Estimates for ideal, clean interfaces

When Fm-3m LaS(100) on P42/mnm ZnF2(100) is calculated with estimated r2SCAN+rVV10 (remark: this method failed a lab check: work of separation), the work of separation is 1.17 J/m².

When the tetragonal CuAl₂(110)/cubic BaNbO₃(111) interface is calculated with estimated r2SCAN+rVV10, the work of separation is 2.4 J/m².

We ran estimated r2SCAN+rVV10 on the tetragonal ZrAl₃(001)/orthorhombic K₂PtS₂(011) interface (remark: this method failed a lab check: work of separation) and found that its work of separation is 0.39 J/m².

We ran estimated r2SCAN+rVV10 on the tetragonal ScPO₄(100)/orthorhombic BaZnF₄(010) interface and found that its work of separation is 0.73 J/m².